Formula & Space group & System & Functional & Remark & Result \\
\hline
HfTiO4 & Pmc21 & (110) surface & ML-r2SCAN meta-GGA & - & surface energy γ 1.21 J/m^2 \\
HfZr3N2 & P-3m1 & neutral Hf vacancy, Hf-rich & ML-r2SCAN meta-GGA & - & formation energy E_f 3.48 eV \\
Be on 3C-SiC(110) & - & - & ML-r2SCAN with HSE06 band edges & this method failed a lab check & n-type Schottky barrier 0.38 eV \\
HgBeSe2 & I-42d & Cl on Se's site & ML-HSE06 hybrid DFT & further charges may be stable & (+/0) charge transition level above the VBM 1.86 eV \\
amorphous SiAsSbSe (atomic ratio Si:As:Sb:Se = 9:5:20:66) & - & - & ML-r2SCAN+D3 & a learned potential made the glass & formation energy E_f -0.20 eV per atom \\
rhodium(111) in contact with Nb-terminated Nb2AlC(0001) & - & - & ML-r2SCAN+rVV10 & this method failed a lab check & work of separation (WoS) 6.14 J/m^2 \\
tetragonal Ta4ZnSi & I422, tetragonal & - & ML-r2SCAN meta-GGA & - & bulk modulus 214 GPa \\
monoclinic Zn8Ta8SnSb15 & C2, monoclinic & - & ML-HSEsol & - & predicted band gap 0.00 eV \\
trigonal GaAlN2 & P3m1, trigonal & Mg_{Ga} & ML-HSE06 hybrid DFT & further charges may be stable & (0/−) charge transition level above the VBM 0.47 eV \\
Y4N2Te3 & Pnnm & (110) surface & ML-r2SCAN meta-GGA & - & ionization energy 4.85 eV \\
amorphous La–Hf–Zr–O (19 at.% La, 8.8 at.% Hf, 8.8 at.% Zr and 63.5 at.% O) & - & - & ML-r2SCAN+rVV10 & a learned potential made the glass & gravimetric density 6.77 g/cm³ \\
AlAs0.5Sb0.5/In0.625Ga0.375As heterojunction grown on InP(001) & - & - & ML-HSE06 + SOC & this method failed a lab check & barrier height for holes going from AlAs0.5Sb0.5 to In0.625Ga0.375As -0.07 eV \\